This document contains no calculations or measurements, only machine-learned estimates of what each named method would give. Some random noise has been added.

For reference, the ML-estimated HSE06 hybrid DFT pairing energy for neutral pair from neutral constituents (isolated defects minus complex) for the (Se$_\text{S}$ + Ti$_\text{i}$) complex in zinc-blende ZnS is about 0.9 eV.
Next is the Auᵢ–Cl_Se pair in cubic zinc selenide, where ML-estimated HSE06 hybrid DFT puts the binding energy of the complex (isolated defects minus complex) for neutral pair from neutral constituents at 1.3 eV.
When Y replacing W adjacent to Re replacing W (Y(W)–Re(W)) in 2H-tungsten disulfide (P63/mmc) is treated with ML-estimated HSE06 hybrid DFT, the binding energy (positive if they attract) (between neutral defects) is 0.7 eV.
What does ML-estimated HSE06 hybrid DFT give for the binding energy (positive if they attract) (between neutral defects) of a pair made of an As-for-Al substitution and a Mn interstitial defect in wurtzite AlN? 0.8 eV.
According to ML-estimated HSE06 hybrid DFT, the binding energy (isolated defects minus complex) for neutral defects for Mg on C's site next to interstitial Ni in C (Fd-3m) equals about 7.8 eV.
For a system consisting of Hf in an interstitial position paired with Pd in an interstitial position in rhombohedral LaAlO$_3$, the ML-estimated HSE06 hybrid DFT binding energy (neutral defects, energy cost of separating the pair) is about 1.5 eV.
The ML-estimated HSE06 hybrid DFT data give the E_bind (neutral pair from neutral constituents, energy released on pairing) for a complex of a substitutional bismuth impurity at the oxygen site and nickel at an interstitial site in tetragonal germanium dioxide as 2.3 eV.
Note that the ML-estimated HSE06 hybrid DFT binding energy (positive if they attract) (between neutral defects) for vanadium at an interstitial site next to a Pd-on-W substitution in 2H-WSe2 is about 3.3 eV.
Our ML-estimated HSE06 hybrid DFT estimate of the binding energy (positive if they attract) (between neutral defects) for the B–Pd complex (B_i–Pd_Si) in β-trisilicon tetranitride is about 9.3 eV.
The pairing energy (energy released on pairing) for neutral pair from neutral constituents that ML-estimated HSE06 hybrid DFT assigns to B on N's site next to interstitial Pd in Si2N2O (Cmc21) is 4.80 eV.
What does ML-estimated HSE06 hybrid DFT give for the binding energy (isolated defects minus complex) for neutral pair from neutral constituents of H on O's site next to P on O's site in alpha-quartz GeO2 (P3121)? about 1.0 eV.
System: the Na-Nb pair (Na_In–Nb_i) in bixbyite indium oxide; functional: ML-estimated HSE06 hybrid DFT; binding energy Eb (positive means attraction) for neutral pair from neutral constituents: 6.1 eV.
Q: What is the ML-estimated HSE06 hybrid DFT binding energy (positive if they attract) (between neutral defects) for a Na interstitial defect complexed with a Pt interstitial defect in zircon-type ZrSiO4? A: 1.1 eV.
Next is a defect pair of Ba replacing Zn and Sn replacing Zn (BaZn–SnZn) in zinc(II) oxide, where ML-estimated HSE06 hybrid DFT puts the association energy (neutral defects, positive if bound) at about 0.6 eV.
Using ML-estimated HSE06 hybrid DFT, we find that the pair binding energy (positive if bound) for neutral pair from neutral constituents for Li on Zn's site next to Mg on Zn's site in ZnTe (F-43m) is 0.55 eV.
The entry for yttrium substituting for Mo immediately neighbouring one manganese atom adsorbed on the sheet in ML molybdenum disulfide records the ML-estimated HSE06 hybrid DFT pair binding energy (neutral charge states, negative if unbound) as 2.5 eV.
The ML-estimated HSE06 hybrid DFT data give the complex binding energy (energy released on pairing) for neutral defects for a C_O-Nb_In pair in bixbyite indium oxide (Ia-3) as about 2.1 eV.
The table lists the ML-estimated HSE06 hybrid DFT E$_{b}$ (neutral defects, positive means attraction) for S on O's site next to interstitial Co in monoclinic HfO2 (P21/c) as about 0.50 eV.
